# A fitted model's guesses

| Formula | Symmetry | Case | Functional | Remark | Result |
|---|---|---|---|---|---|
| NiSb deposited on SiGe(110) | - | - | ML-DFT-r2SCAN | - | specific interfacial energy 0.7 J/m² |
| SrVBiO4F2 | P-1, #2 | - | ML-r²SCAN+rVV10 | - | formation energy -2.8 eV atom⁻¹ |
| Hf0.81La0.12Al0.07O0.855N0.7 glass | - | - | ML-r²SCAN with HSE06's shift | a learned potential made the glass; this method failed a lab check | predicted optical gap E_opt from Tauc extrapolation 3.4 eV |
| niobium copper germanide Nb2CuGe2 | Immm, #71 | (112) surface | ML-r²SCAN+rVV10 | - | work function Φ 4.6 eV |